Estimates from a network trained on simulations.

Calculations on AlNi₅Pb₂S₄ in P4/mmm with ML-r2SCAN yield a Q_LSP (−ε′/ε″) at 633 nm of 0.02.

Calculations on TiHf5C5 in C2/m with ML-r2SCAN yield a Q_LSP (−ε′/ε″) at 633 nm of 0.00.

With ML-r2SCAN, we obtain for RhAg2Ga8 in C2/m a Q_LSP (−ε′/ε″) at 633 nm of 0.42.

Calculations on Y₂Rh₄In₃ in Cmce with ML-r2SCAN yield a Q_LSP (−ε′/ε″) at 633 nm of 0.17.

With ML-r2SCAN, we obtain for ScZrPdCu in F-43m a Q_LSP (−ε′/ε″) at 633 nm of 0.54.

Calculations on Sn₂RhSi in P-3m1 with ML-r2SCAN yield a Q_LSP (−ε′/ε″) at 633 nm of 0.20.

With ML-r2SCAN, we obtain for Sr₆AlGa₆Ag₆ in Amm2 a Q_LSP (−ε′/ε″) at 633 nm of 0.41.

With ML-r2SCAN, we obtain for Zr₁₈Be₂ZnSi₄Sb₂ in P-62m a Q_LSP (−ε′/ε″) at 633 nm of 0.05.

Calculations on Ca8LaAu2 in C2/m with ML-r2SCAN yield a Q_LSP (−ε′/ε″) at 633 nm of 0.97.

Calculations on Zr₄PdZn in I422 with ML-r2SCAN yield a Q_LSP (−ε′/ε″) at 633 nm of 0.46.

With ML-r2SCAN, we obtain for CaRhAuSi₂ in I-4m2 a Q_LSP (−ε′/ε″) at 633 nm of 0.68.

Calculations on Cr4Al11 in P-1 with ML-r2SCAN yield a Q_LSP (−ε′/ε″) at 633 nm of 0.00.

Calculations on Sc₂AgAu₉ in P4/mmm with ML-r2SCAN yield a Q_LSP (−ε′/ε″) at 633 nm of 0.46.

Calculations on SrCrIn₂Sn in I4mm with ML-r2SCAN yield a Q_LSP (−ε′/ε″) at 633 nm of 0.05.

With ML-r2SCAN, we obtain for Y₄CuPt₂Au in P4mm a Q_LSP (−ε′/ε″) at 633 nm of 0.48.

Calculations on Mg₄Ga₅In in P4/mmm with ML-r2SCAN yield a Q_LSP (−ε′/ε″) at 633 nm of 1.62.

With ML-r2SCAN, we obtain for Mg₄CoN₂ in P6/mmm a Q_LSP (−ε′/ε″) at 633 nm of 0.04.

Calculations on SrNiRuAl in F-43m with ML-r2SCAN yield a Q_LSP (−ε′/ε″) at 633 nm of 0.34.

With ML-r2SCAN, we obtain for MnIrPdAl in I-4m2 a Q_LSP (−ε′/ε″) at 633 nm of 0.03.

With ML-r2SCAN, we obtain for Au₄Cu₃ in R-3 a Q_LSP (−ε′/ε″) at 633 nm of 1.52.

With ML-r2SCAN, we obtain for ScMn6Co3PtPb3 in Imm2 a Q_LSP (−ε′/ε″) at 633 nm of 0.01.

With ML-r2SCAN, we obtain for Hf₂MgPt₄Sb₃ in Pm a Q_LSP (−ε′/ε″) at 633 nm of 0.02.

Calculations on Ti₈PtCu₃ in P4/mmm with ML-r2SCAN yield a Q_LSP (−ε′/ε″) at 633 nm of 0.07.

Calculations on Rh₄Al₅Sn in P4/mmm with ML-r2SCAN yield a Q_LSP (−ε′/ε″) at 633 nm of 0.33.

Calculations on LaPd₅Ga₂ in Immm with ML-r2SCAN yield a Q_LSP (−ε′/ε″) at 633 nm of 0.12.

With ML-r2SCAN, we obtain for Pt₈Au₃ in C2/m a Q_LSP (−ε′/ε″) at 633 nm of 0.89.

Calculations on MnLaLi₄Ga₂ in P-6m2 with ML-r2SCAN yield a Q_LSP (−ε′/ε″) at 633 nm of 0.21.

Calculations on Ba₈Mg₃GaSn₁₂Pt₁₆ in R3m with ML-r2SCAN yield a Q_LSP (−ε′/ε″) at 633 nm of 0.40.

Calculations on Pd₂MgH in P4/mmm with ML-r2SCAN yield a Q_LSP (−ε′/ε″) at 633 nm of 0.41.

With ML-r2SCAN, we obtain for Bi2Pd14Po9 in I4/m a Q_LSP (−ε′/ε″) at 633 nm of 0.50.

With ML-r2SCAN, we obtain for Ce₁₂Si₂Pt₂SeS₁₀ in C2/m a Q_LSP (−ε′/ε″) at 633 nm of 0.00.

Calculations on Mg₄Ni₂In₅ in P2/m with ML-r2SCAN yield a Q_LSP (−ε′/ε″) at 633 nm of 1.02.